Estimates, from a fitted model

# ML-estimated heat of formation [eV per atom]; ML-estimated shear modulus [GPa]
Tb3.53NiPt1.47: -0.8, 21.6
OsS3: -0.43, 49.7
Rh0.15Ni0.85S1.33: -0.46, 43.5
Li3MoN3: -0.70, 39.4
In3Os: -0.09, 55
WMnS4: -0.74, 22.8
Cs2NaGaCl6: -2.0, 11.3
Y(In2Mn)4: -0.17, 39.5
RbHgCl3 (Pnma): -1.4, 9.1
AuNb2: -0.12, 63
FeI: -0.27, 11.5
K2TaGa6: -0.19, 28.3
Ti8Al21: -0.40, 87
HfCs2Br6: -2.0, 7.0
BaHN: -0.73, 18.6
Fe0.8Cr0.2F4: -2.2, 15.2